# Neural-network predictions for materials that may not exist

| compound | symmetry | case | functional | remark | transition level above valence band (+1/0) [eV] |
|---|---|---|---|---|---|
| Cu$_2$BaGeS$_4$ | P3$_1$21, #152 | Ga$_\text{Ge}$ | ML-r²SCAN with HSE06 band edges | further charges may be stable | 0.1 |
| ZnBa$_2$Se$_3$ | Cc, #9 | Se$_\text{Zn}$ | ML-HSE06 | further charges may be stable | 0.6 |